A fitted model's guesses for known or invented materials (not calculations):

[ML-DFT (r2SCAN)] In-doped Al at 400 K: intergranular segregation free energy = -0.5 eV
[ML-DFT (r2SCAN)] Zn3Zr on amorphous Al2O3 (remark: a learned potential made the glass): work of separation W_sep without relaxation = 1.2 J/m2
[ML-r²SCAN+rVV10 with HSE06 band edges] P-3m1 Sc2C(0001) on Cm AlGa3N4(010) [wurtzite (11-20)] (remark: this method failed a lab check): electron barrier height = 1.2 eV
[ML-hybrid DFT (HSE06)] melt-quenched amorphous Te76Sb24 (remark: a learned potential made the glass): predicted E_gap (excl. tail states) = 1.1 eV
[ML-hybrid DFT (HSE06)] ordered Ba0.875Sr0.125O2 (space group I4/mmm, no. 139): formation enthalpy = -1.9 eV atom⁻¹
[ML-r²SCAN+rVV10] K2As2 (space group P-62m, no. 189): hole mass = 1.3 mₑ
[ML-DFT (r2SCAN)] RhBa (001) (space group Cmcm, no. 63): γ_surf = 0.6 J/m2
[ML-DFT (r2SCAN)] InPt6Mg5 (001) (space group Immm, no. 71): work function φ = 4.3 eV